Estimated by a model fitted to DFT

ML-estimated HSE06 gives P on the Ce sublattice adjacent to one N atom in an interstitial position in fluorite CeO2 (remark: shallow levels aren't counted) an energy of the 0/-2 transition above the valence band top of 3.1 eV. ML-HSE06 gives the Sr-on-Zr substitution and an interstitial Cr atom side by side in monoclinic ZrO2 (space group P21/c) a binding energy (positive if they attract) (Sr_Zr(0) + Cr_i(+3) → Sr_Zr–Cr_i(+3)) of 0.36 eV. surrogate HSE06 predicts that the F-on-Te substitution adjacent to As occupying one Te site in zinc-blende CdTe has a pair binding energy (As_Te(+1) + F_Te(+1) → As_Te–F_Te(+2)) of 0.2 eV. ML-estimated HSE06 predicts that Ca on In's site next to Ge on In's site in bixbyite In2O3 (space group Ia-3) has a binding energy (positive if they attract) (Fermi level at the host's own trapped hole's level) of 0.17 eV. surrogate r2SCAN gives Zr hopping via vacancies in Si (space group Fd-3m) (diamond-cubic, on Si's site, paired with a vacancy of Si, charge -2) a kinetic barrier to long-range diffusion of 2.15 eV. ML-HSE06 gives a substitutional germanium impurity at the aluminum site adjacent to the vanadium interstitial in corundum (alumina) a binding energy Eb for Ge(Al)′′′ + vanadium(i)′ -> (Ge(Al)–vanadium(i))′′′′ (> 0 is attractive) of 1.49 eV. ML-estimated HSE06 predicts that Te on the Ge site next to a H atom at an interstitial site in diamond-cubic Ge has a binding energy for E_F pinned at the valence band's top of 0.41 eV. ML-estimated r²SCAN gives diffusion of interstitial vanadium in rhombohedral lithium tantalate (q=+5) a migration barrier of 3.18 eV.